Within ML-r2SCAN+rVV10, I4/m Nb5Se4(110) on Pnma TiSi(210) is found to have a ΔΦ (Nb5Se4 relative to TiSi) of -0.6 eV.
Ccce AuSn4(010) on Pm-3m MgAg(110) was studied in ML-r2SCAN+rVV10, where its ΔΦ (AuSn4 relative to MgAg) equals 0.1 eV.